ML-DFT-r2SCAN gives AuNiIr2 (P4/mmm, No. 123) an interband imaginary permittivity ε″ at 1.5 eV of 41.6.
ML-DFT-r2SCAN gives BiHf6Zn (Amm2, No. 38) an interband imaginary permittivity ε″ at 1.5 eV of 27.7.
ML-DFT-r2SCAN predicts that HfRhSr2O6 (P21/c, No. 14) has an interband imaginary permittivity ε″ at 1.5 eV of 0.329.
ML-DFT-r2SCAN gives GdZnBa2O6 (Fm-3m, No. 225) an interband imaginary permittivity ε″ at 1.5 eV of 2.04.
ML-DFT-r2SCAN gives ordered Mg0.5Zn0.5Si (I41/amd, No. 141) an interband imaginary permittivity ε″ at 1.5 eV of 24.1.
ML-DFT-r2SCAN predicts that HfCo2CuPd (P4/mmm) has an interband imaginary permittivity ε″ at 1.5 eV of 33.8.
ML-DFT-r2SCAN predicts that Ga3YSr (Cmcm, No. 63) has an interband imaginary permittivity ε″ at 1.5 eV of 18.6.
ML-DFT-r2SCAN gives Au2Rh4Pd5Zn3AlHf (R3m, No. 160) an interband imaginary permittivity ε″ at 1.5 eV of 26.1.
ML-DFT-r2SCAN predicts that Sn4CoY3Na4 (Cccm, No. 66) has an interband imaginary permittivity ε″ at 1.5 eV of 17.0.
ML-DFT-r2SCAN gives RuTa3Co2 (P63/mmc, No. 194) an interband imaginary permittivity ε″ at 1.5 eV of 30.0.
ML-DFT-r2SCAN gives SnNi4La (F-43m, No. 216) an interband imaginary permittivity ε″ at 1.5 eV of 24.6.
ML-DFT-r2SCAN predicts that ScTl6Sr2Ge (C2/m, No. 12) has an interband imaginary permittivity ε″ at 1.5 eV of 30.1.
ML-DFT-r2SCAN predicts that Sn2PtRh (R-3m, No. 166) has an interband imaginary permittivity ε″ at 1.5 eV of 17.8.
ML-DFT-r2SCAN predicts that Zn10Au2Sr (Fmmm, No. 69) has an interband imaginary permittivity ε″ at 1.5 eV of 27.4.
ML-DFT-r2SCAN predicts that Ni4Pd3Si2 (C2/m, No. 12) has an interband imaginary permittivity ε″ at 1.5 eV of 25.6.
ML-DFT-r2SCAN predicts that Rh8Ag8Zr2Mg13Y (P4/mmm, No. 123) has an interband imaginary permittivity ε″ at 1.5 eV of 21.3.
ML-DFT-r2SCAN predicts that manganese mononitride (MnN) (Pnnm, No. 58) has an interband imaginary permittivity ε″ at 1.5 eV of 19.8.
ML-DFT-r2SCAN predicts that SnMn2Zr2 (C2/c, No. 15) has an interband imaginary permittivity ε″ at 1.5 eV of 25.8.
ML-DFT-r2SCAN gives AuOs14Ca7Ba4 (I4/mmm, No. 139) an interband imaginary permittivity ε″ at 1.5 eV of 18.8.
ML-DFT-r2SCAN gives Al4IrRhY2 (Amm2, No. 38) an interband imaginary permittivity ε″ at 1.5 eV of 21.7.
ML-DFT-r2SCAN predicts that Ti29Zn21GePt12 (Pmmm) has an interband imaginary permittivity ε″ at 1.5 eV of 31.2.
ML-DFT-r2SCAN gives BaIn2Al2 (P4/nmm) an interband imaginary permittivity ε″ at 1.5 eV of 25.7.
ML-DFT-r2SCAN predicts that Al3PdAg3Ge2 (P-62m, No. 189) has an interband imaginary permittivity ε″ at 1.5 eV of 33.8.
ML-DFT-r2SCAN predicts that Ag5Sc4Ca (P4/mmm, No. 123) has an interband imaginary permittivity ε″ at 1.5 eV of 6.7.
ML-DFT-r2SCAN predicts that Ti2Pd2Sn (R-3m) has an interband imaginary permittivity ε″ at 1.5 eV of 25.0.
ML-DFT-r2SCAN predicts that Ir2CaP2 (P4/nmm, No. 129) has an interband imaginary permittivity ε″ at 1.5 eV of 21.7.
ML-DFT-r2SCAN predicts that ordered Mg0.6Zn0.4Al9Fe2 (R-3c, No. 167) has an interband imaginary permittivity ε″ at 1.5 eV of 36.0.
ML-DFT-r2SCAN gives Cr3Ni22As7P6 (I4/mmm) an interband imaginary permittivity ε″ at 1.5 eV of 29.6.
ML-DFT-r2SCAN predicts that Al2Ga (I4/mcm, No. 140) has an interband imaginary permittivity ε″ at 1.5 eV of 41.8.
ML-DFT-r2SCAN predicts that SnZn5La6 (Cmmm, No. 65) has an interband imaginary permittivity ε″ at 1.5 eV of 30.9.
ML-DFT-r2SCAN gives YAsSe (Pnma) an interband imaginary permittivity ε″ at 1.5 eV of 15.7.
ML-DFT-r2SCAN gives AlGaIrCo (F-43m, No. 216) an interband imaginary permittivity ε″ at 1.5 eV of 23.3.